Wherever a method is named below, the value is a machine-learned estimate of what it would give, not a calculation or measurement. Some random noise has been added.

When lithium at an interstitial site attached to a vacancy decorated with three Zn on adjacent substitutional sites in diamond cubic Si (Fd-3m) is treated with ML-hybrid DFT (HSE06), the interstitial detachment energy (cost of moving the added interstitial far from the cluster, all species neutral) is about 1.6 eV.
Density functional theory with ML-hybrid DFT (HSE06) puts the capture energy (drop in energy on adding one neutral interstitial to the neutral cluster) for a complex of one vacancy and one Be on adjoining lattice sites in α-germanium with the ruthenium interstitial attached at 3.84 eV.
For the (V_Ge + Sr_Ge) complex in zinc-blende SiGe (modeled as an ordered alloy), the binding energy (neutral defects, energy released on pairing) at the ML-hybrid DFT (HSE06) level of theory is 3.02 eV.
Using ML-hybrid DFT (HSE06), we find that the complex binding energy for neutral pair from neutral constituents (positive = bound) for the complex formed by substitutional Ca and interstitial S (Ca_Ge–S_i) in diamond-cubic Ge is 1.61 eV.
This section concerns Ni on Ge's site next to Sr on Ge's site in diamond-cubic Ge (Fd-3m), whose binding energy Eb (neutral defects, isolated defects minus complex) in ML-hybrid DFT (HSE06) is 1.62 eV.
If you need the binding energy (positive if they attract) (between neutral defects) for Pt on Ge's site next to interstitial Fe in zinc-blende SiGe (F-43m, an ordered alloy), ML-hybrid DFT (HSE06) gives 1.5 eV.
The table lists the ML-hybrid DFT (HSE06) trapping energy (energy released when the neutral cluster binds one more neutral interstitial) for an extra hafnium atom between lattice sites bound to the Se2V cluster in diamond cubic silicon (No. 227) as 2.65 eV.
Note on a single boron interstitial bound to a single Ga2V defect in diamond cubic Si (Fd-3m): interstitial detachment energy (cost of moving the added interstitial far from the cluster, all species neutral) with ML-hybrid DFT (HSE06) is 5.2 eV.
For vanadium in an interstitial position complexed with Ge-site Mg in zincblende Si0.5Ge0.5 (an ordered alloy), we find the ML-hybrid DFT (HSE06) binding energy (positive if they attract) (between neutral defects) to be 2.14 eV.
For reference, the ML-hybrid DFT (HSE06) E_bind (neutral pair from neutral constituents, energy released on pairing) for the Al interstitial complexed with an O substitutional on Si in zinc-blende Si0.5Ge0.5 (an ordered alloy) is 3.8 eV.
Applied to the vacancy-dopant cluster PS3V in diamond cubic Si (Fd-3m), ML-hybrid DFT (HSE06) gives the total binding energy (energy released on assembling the neutral cluster from isolated neutral defects) as about 10.3 eV.
ML-hybrid DFT (HSE06) puts the capture energy (drop in energy on adding one neutral interstitial to the neutral cluster) for an extra niobium atom between lattice sites added to a vacancy whose nearest neighbours include one Al in diamond cubic Si at 2.13 eV.
As for the defect in diamond cubic silicon (#227) made by adding the zinc interstitial to a vacancy with one Bi on neighbouring lattice sites (remark: all defects neutral), the stepwise interstitial binding energy with ML-hybrid DFT (HSE06) comes out at 4.3 eV.
We consider a complex of substitutional Te and substitutional Bi in α-Ge, for which the ML-hybrid DFT (HSE06) pair binding energy for neutral defects (> 0 is attractive) is 0.61 eV.
The ML-hybrid DFT (HSE06) functional places the pair binding energy (> 0 is attractive) for neutral defects for a Cr–Li defect pair (Cr_Si–Li_Si) in zinc-blende SiGe (modeled as an ordered alloy) at about 0.8 eV.
